Values estimated by a neural network for materials that may not exist (not calculations)

Q: What does ML-r²SCAN give for LaTi2Ag2Sn2 (R-3m)?
A: The least unscreened plasma energy over polarisations is 1.7 eV.

Q: What does ML-r²SCAN give for NbRaO$_{3}$ (Pm$\bar{3}$m)?
A: The least unscreened plasma energy over polarisations is 4.6 eV.

Task: estimate the ML-r²SCAN result for Ca2Pt4InSn3 (P-4m2).
Answer: least unscreened plasma energy over polarisations 3.3 eV

Task: estimate the ML-r²SCAN result for Pd$_{2}$Ga$_{4}$Mg$_{3}$ (C2/m).
Answer: least unscreened plasma energy over polarisations 4.8 eV

Q: What does ML-r²SCAN give for Pd$_{10}$ScSr (Pmmm)?
A: The least unscreened plasma energy over polarisations is 3.8 eV.

Task: estimate the ML-r²SCAN result for PtMg$_{4}$Ge$_{3}$ (Pmm2).
Answer: least unscreened plasma energy over polarisations 3.3 eV

Q: What does ML-r²SCAN give for IrRu$_{2}$P (Amm2)?
A: The least unscreened plasma energy over polarisations is 3.2 eV.

Task: estimate the ML-r²SCAN result for HfTa4W3 (Pmmm).
Answer: least unscreened plasma energy over polarisations 5.0 eV